Estimates only: a machine-learned model predicted what each named method would give, and no value below is a calculation or measurement. Some random noise has been added.

ML-r2SCAN predicts the dopant segregation energy for one F atom in an interstitial position where Os meets Si(110) (remark: an idealized interface) to be -1.8 eV.
Here the segregation energy (negative when the best interface site is more stable than a site inside the semiconductor) for Al on the Ge sublattice at the boundary between Ge(001) and a film of Bi (remark: an idealized interface) is given by ML-r2SCAN as -0.3 eV.
For a defect pair in Ge with Ti at an interstitial site next to the P-on-Ge substitution (remark: all defects neutral), the defect-defect binding energy at the ML-HSE06 level of theory is about 0.83 eV.
The ML-HSE06 value of the binding energy (separated minus paired, all defects neutral) for a defect pair in InGaAs2 with the Fe-on-Ga substitution next to the B interstitial is about 1.3 eV.
For the work of separation after relaxation for Rh(111) in contact with TiSi(110) (FeB structure) across an interface containing 9.0e14 F atoms per square centimetre (remark: this method has passed no lab check, and failed one on pairs that react), the ML-r2SCAN+rVV10 value is 2.64 J/m2.
The ML-r2SCAN value of the relaxed work of separation (impurity left on the energetically preferred surface) for IrO2(101) (rutile structure) covered first with 0.80 ML of N and then with Ir(001) (remark: not checked against measurements) is 0.5 J/m².
